Values estimated by a neural network for real and hypothetical materials:

With ML-HSE06 + spin-orbit coupling, we obtain for ZnSe/Al0.4375Ga0.5625As on GaAs(001) (remark: this method failed a lab check) an electron barrier from the first layer into the second of 0.3 eV.